None of the values below was calculated or measured; each is a machine-learned estimate of what the named method would yield. Some random noise has been added.

For an interface holding Zr at a dose of 6.8e14 cm^-2 between In(101) and B-ended MgB2(0001) (aluminium diboride structure) (remark: this method has passed no lab check, and failed one on pairs that react), the ML-estimated r2SCAN+rVV10 relaxed separation work (lower of the values for leaving the impurity on the film or on the substrate) is 2.7 J/m².
For the interface between Pt(111) and pseudobrookite-type Ta3N5(110) containing a sheet density of 8.9e14 S atoms per cm² (remark: this method failed its lab check), we find the ML-estimated r2SCAN+rVV10 relaxed work of separation to be about 0.39 J/m2.
If you need the relaxed separation work for a film of TiN(001) on FeSi-type CoSi(001) with a sheet density of 7.8e14 N atoms per cm² at the interface (remark: not checked against measurements), ML-estimated r2SCAN gives 1.2 J/m2.
ML-estimated r2SCAN+rVV10 predicts the relaxed work of separation for the Ca(111)/rock salt-type TiN(110) stack with C at an areal density of 12.9 nm^-2 between the layers (remark: this method has passed no lab check, and failed one on pairs that react) to be 1.7 J/m2.
In the case of W(110) deposited over H at 7.9 atoms per nm² on polar orthorhombic hafnia-type HfO2(210) (remark: this method failed a lab check: a work of adhesion's change between two substrates), the relaxed interfacial work of separation from ML-estimated r2SCAN+rVV10 is 1.30 J/m2.
